According to ML-r²SCAN+U, Ni7Ga2O10 (space group P21/m, #11) (remark: without LO-TO splitting) has an ω_max(Γ) of 630 1/cm. According to ML-DFT-PBEsol, SmH2 (space group Fm-3m) has a shear modulus G of 48.1 GPa. At the ML-DFT-r2SCAN level, Mn3Sb(VO4)4 (space group Pm, #6) shows a hole effective mass of 3.4 m₀. According to ML-DFT-r2SCAN, the (01-11) Hf2N2S surface (space group P-3m1, #164) has a VBM depth below vacuum of 5.37 eV.